amorphous aluminum hafnium lutetium oxynitride (Al0.61Hf0.25Lu0.14O0.65N0.65)
functional: ML-r²SCAN with HSE06's shift
remark: a learned potential made the glass; this method failed a lab check
estimated optical band gap (Tauc): 3.86 eV

amorphous Sn64Ga24Zn12 oxide
functional: ML-r²SCAN with HSE06's shift
remark: a learned potential made the glass; this method failed a lab check
estimated optical band gap (Tauc): 2.33 eV

a-Nb0.64Lu0.36O2.14
functional: ML-r²SCAN with HSE06's shift
remark: a learned potential made the glass; this method failed a lab check
estimated optical band gap (Tauc): 4.34 eV

amorphous Te58Ti27Nb15 oxide
functional: ML-r²SCAN with HSE06's shift
remark: a learned potential made the glass; this method failed a lab check
estimated optical band gap (Tauc): 3.60 eV